Estimated by a model fitted to DFT

Calculations on Fe on Al's site next to interstitial Mn in wurtzite AlN with ML-HSE06 (remark: shallow levels aren't counted) yield a transition level for +1/0 relative to the VBM of 2.83 eV.
With surrogate HSE06, we obtain for a Re atom occupying a Hf site paired with a vacant Si site in HfSiO4 (I41/amd) (remark: shallow levels aren't counted) a (-5/-6) level measured from the valence band maximum of 7.06 eV.
With estimated HSE06, we obtain for a complex of C substituting for O and interstitial N in beta-Ga2O3 (remark: shallow levels aren't counted) an energy of the +3/+1 transition above the valence band top of 2.57 eV.
Calculations on the first-neighbour pair formed by In at a site normally held by Ge and a single Te atom replacing O in quartz-type GeO2 with surrogate HSE06 (remark: shallow levels aren't counted) yield a transition level above valence band (+4/+3) of 0.54 eV.
Calculations on Zr on Si's site next to interstitial Li in β-Si3N4 with ML-HSE06 (remark: shallow levels aren't counted) yield a ε(0/-1) referenced to the valence band edge of 4.27 eV.
Calculations on copper replacing a lanthanum atom paired with an extra, interstitial nitrogen atom in rhombohedral LaAlO3 with ML-estimated HSE06 (remark: shallow levels aren't counted) yield a ε(0/-1) − E_V of 2.16 eV.
Calculations on a nearest-neighbor pair of a vacant C site and a P_C substitution in 4H-SiC with ML-predicted HSE06 (remark: shallow levels aren't counted) yield a transition level above valence band (+1/0) of 2.06 eV.
With surrogate HSE06, we obtain for substitutional Mg on the Si sublattice next to a F_i interstitial in SiGe, ordered as zinc blende (the real alloy is random) (remark: shallow levels aren't counted) a transition level above valence band (+1/0) of 0.07 eV.
With surrogate HSE06, we obtain for the S_O-Y_Sn complex in rutile SnO2 (P42/mnm) (remark: shallow levels aren't counted) a +1/-1 level relative to the VBM of 1.85 eV.
Calculations on Ba on Si's site next to Se on N's site in sinoite (Si2N2O) with ML-predicted HSE06 (remark: shallow levels aren't counted) yield a +2/+1 thermodynamic level (from VBM) of 0.08 eV.
Calculations on the nearest-neighbour configuration of a single P atom replacing In and Lu substituting for In in zinc-blende InP with ML-estimated HSE06 (remark: shallow levels aren't counted) yield a ε(+1/0) − E_V of 1.01 eV.
With ML-HSE06, we obtain for the Ca_Ga substitutional defect and a single K atom replacing Zn side by side in InGaZnO4 (P2/m) (an ordered alloy) (remark: shallow levels aren't counted) a transition level above valence band (0/-1) of 1 eV.
With estimated HSE06, we obtain for a complex of one Na atom in place of a host Si atom and the As_Si substitutional defect at nearest-neighbour separation in α-quartz SiO2 (remark: shallow levels aren't counted) a transition level above valence band (+1/0) of 1.25 eV.
Calculations on a complex of a B_Be substitution and Zr substituting for Be in wurtzite BeO with surrogate HSE06 (remark: shallow levels aren't counted) yield a thermodynamic charge transition level (+1/-1) from the valence band of 6.86 eV.
Calculations on Zr on the Hf sublattice adjacent to substitutional Mo on the Hf site in polar orthorhombic HfO2 with estimated HSE06 (remark: shallow levels aren't counted) yield a ε(+2/+1) − E_V of 2.71 eV.
Calculations on the nearest-neighbour pair of one Sc atom in place of a host Si atom and O occupying one Si site in diamond cubic Si with estimated HSE06 (remark: shallow levels aren't counted) yield a position of the 0/-1 level above the VBM of 0.91 eV.
With ML-HSE06, we obtain for Ge in place of one Zr atom next to W replacing a Zr atom in monoclinic ZrO2 (remark: shallow levels aren't counted) a transition level for +1/-1 relative to the VBM of 3.55 eV.
With estimated HSE06, we obtain for Ge substituting for Ca next to interstitial F in fluorite CaF2 (remark: shallow levels aren't counted) a transition level above valence band (-1/-3) of 8.24 eV.
Calculations on a C atom occupying an In site paired with Mo at an In site in bixbyite In2O3 with ML-predicted HSE06 (remark: shallow levels aren't counted) yield a transition level above valence band (+3/+2) of 2.09 eV.
Calculations on Al in place of one La atom next to substitutional Cu on the La sublattice in hexagonal La2O3 with ML-predicted HSE06 (remark: shallow levels aren't counted) yield a thermodynamic charge transition level (+1/0) from the valence band of 0.81 eV.
Calculations on substitutional tin on the tungsten sublattice beside rhenium on the tungsten site in bulk 2H-WSe2 with ML-HSE06 (remark: shallow levels aren't counted) yield a location of ε(0/-1) above the valence band edge of 0.31 eV.
Calculations on a complex of fluorine at a nitrogen site and a gallium interstitial in wurtzite GaN with ML-estimated HSE06 (remark: shallow levels aren't counted) yield a +5/+3 level, VBM-referenced of 0.61 eV.
Calculations on the 1NN complex of the B-on-Ga substitution with Ba at a site normally held by Ga in In0.5Ga0.5As, with In and Ga in alternate (001) planes (the real alloy is mostly random) with estimated HSE06 (remark: shallow levels aren't counted) yield a location of ε(+1/0) above the valence band edge of 0.19 eV.
Calculations on a nearest-neighbor pair of oxygen at a hafnium site and manganese on the hafnium site in HfZrO4 (Pc) (an ordered alloy) with surrogate HSE06 (remark: shallow levels aren't counted) yield a transition level above valence band (-6/-7) of 5.2 eV.
Calculations on a nearest-neighbor pair of a Na interstitial and Te substituting for O in cubic Y2O3 with surrogate HSE06 (remark: shallow levels aren't counted) yield a +5/+3 ionization level above the VBM of 0.44 eV.
With ML-predicted HSE06, we obtain for a single Hf atom replacing Cd in the first coordination shell of Hf on the Cd sublattice in zinc-blende CdTe (F-43m) (remark: shallow levels aren't counted) a +4/+2 level, VBM-referenced of 0.83 eV.
Calculations on the Mn_i-O_i complex in zinc-blende ZnTe with estimated HSE06 (remark: shallow levels aren't counted) yield a position of the +1/0 level above the VBM of 1.57 eV.
With ML-HSE06, we obtain for the H interstitial immediately neighbouring a single Fe interstitial in C (Fd-3m) (remark: shallow levels aren't counted) a transition level above valence band (+2/+1) of 0.04 eV.
With ML-estimated HSE06, we obtain for Ti substituting for Ga next to substitutional Se on the P site in zinc-blende GaP (remark: shallow levels aren't counted) a thermodynamic +2/+1 level above the valence band of 0.39 eV.
With surrogate HSE06, we obtain for Sn at a Ge site next to interstitial Fe in germanium (remark: shallow levels aren't counted) a position of the +1/0 level above the VBM of 0.51 eV.
Calculations on the 1NN complex of the La_W substitutional defect with Mo substituting for W in 2H-WS2 with ML-HSE06 (remark: shallow levels aren't counted) yield a ε(+1/0) referenced to the valence band edge of 0.07 eV.
With ML-estimated HSE06, we obtain for the Ca_Zn-Cu_Zn pair in wurtzite ZnO (P63mc) (remark: shallow levels aren't counted) a (+1/0) level measured from the valence band maximum of 0.2 eV.